Surrogate-model predictions

At the estimated r²SCAN+rVV10 level, Pm-3m HfRu(110) grown on I4/mmm Pt2Si(101) shows a separation work of 3.62 J m⁻².